A fitted model's guesses.

With ML-r2SCAN meta-GGA, we obtain for tetragonal Fe3Al2 intermetallic (#79) a plasma frequency ω_p of 4.4 eV. With ML-r²SCAN+rVV10 with HSE06 band edges, we obtain for P21/c HfO2(111) on Ia-3 Dy2O3(110) (remark: 4f levels left out) a hole barrier from the film into the substrate of 0.0 eV.